compound  space group  case  functional  energy required to interchange two atoms on nearby lattice sites [eV]
hafnium titanium oxide Hf<sub>7</sub>TiO<sub>16</sub>  I-4m2  pair of Hf_Ti and Ti_Hf antisite defects, charge: 0  ML-DFT (r2SCAN)  0.14
gold indium telluride AuIn<sub>2</sub>Te<sub>4</sub>  P3m1  pair of Au_In and In_Au antisite defects, charge: 0  ML-DFT (r2SCAN)  0.17
Y<sub>2</sub>NiAu intermetallic  P4/mmm  pair of Au_Ni and Ni_Au antisite defects, charge: 0  ML-DFT (r2SCAN)  0.20
PrNiZn intermetallic  P-62m  pair of Pr_Ni and Ni_Pr antisite defects, charge: 0  ML-DFT (r2SCAN)  2.52
Mn<sub>6</sub>Al<sub>9</sub>SiPd<sub>8</sub>  P4<sub>1</sub>32  pair of Al_Mn and Mn_Al antisite defects, charge: 0  ML-DFT (r2SCAN)  0.26
barium calcium chromium oxide Ba<sub>2</sub>CaCrO<sub>6</sub>  Fm-3m  pair of Ba_Ca and Ca_Ba antisite defects, charge: 0  ML-DFT (r2SCAN)  2.80
Ni<sub>3</sub>Y<sub>4</sub>O<sub>6</sub>F<sub>6</sub>  I-43m  pair of Ni_Y and Y_Ni antisite defects, charge: 0  ML-r²SCAN+U  2.36
PdO<sub>2</sub> (palladium(IV) oxide)  Pbcm  pair of Pd_O and O_Pd antisite defects, charge: 0  ML-r²SCAN+rVV10  5.56
Ba4Dy4Tl5ZnCuPd2  I4mm  Cu and Pd on each other's sites, charge: 0  ML-DFT (r2SCAN)  -0.08
MgGe2O5  Pbam  Mg and Ge on each other's sites, charge: 0  ML-DFT (r2SCAN)  1.51
FeSbTe  P2<sub>1</sub>/c  pair of Sb_Te and Te_Sb antisite defects, charge: 0  ML-DFT (r2SCAN)  0.28
In₇TlN₈  Cm, #8  pair of In_Tl and Tl_In antisite defects, charge: 0  ML-DFT (r2SCAN)  -0.34
chromium iron boride CrFe<sub>3</sub>B<sub>2</sub>  Fmm2  pair of Fe_Cr and Cr_Fe antisite defects, charge: 0  ML-DFT (r2SCAN)  -0.03
PdSn<sub>2</sub> intermetallic  Fm-3m  pair of Pd_Sn and Sn_Pd antisite defects, charge: 0  ML-DFT (r2SCAN)  1.71
Cu<sub>25</sub>Ru<sub>5</sub>S<sub>8</sub>O<sub>12</sub>  R3  pair of Cu_Ru and Ru_Cu antisite defects, charge: 0  ML-DFT (r2SCAN)  0.94
strontium manganese antimonide SrMn<sub>2</sub>Sb<sub>2</sub>  P-3m1  pair of Sr_Sb and Sb_Sr antisite defects, charge: 0  ML-r²SCAN+rVV10  5.92